Learned estimates of DFT results for known or invented materials (not first-principles results).

Crystal & Symmetry & Functional & Predicted E_g (direct) [eV] \\
\hline
Li2NiMg(PO4)2 & P-1 & ML-r2SCAN+U & 4.33 \\
Tl2Pb2S3 & C2/m & ML-r2SCAN+rVV10 & 1.00 \\
Cs2BaRaF6 & P21/c & ML-DFT-r2SCAN & 6.56 \\
Sc2Te7O17Cl2 & P2/c & ML-DFT-HSE06 & 4.22 \\